Machine-learning estimates, not calculations

formula & theory & remark & work of separation [J/m²] \\
\hline
Ba$_{3}$TiS$_{5}$(001) [I4/mcm]/praseodymium oxybromide (001) [P4/nmm] & ML-r2SCAN+rVV10 & - & 0.53 \\
lanthanum(110) [Fm$\bar{3}$m]/ZrCoBi(110) [F$\bar{4}$3m] & ML-r2SCAN+rVV10 & this method failed a lab check: work of separation & 2.26 \\
Ir$_{2}$Si(001) [Pnma]/Co$_{2}$FeAl(111) [Fm$\bar{3}$m] & ML-r2SCAN+rVV10 & - & 4.18 \\
Pnnm Ti2Se(010) on Fm-3m VN(100) & ML-r2SCAN+rVV10 & - & 2.24 \\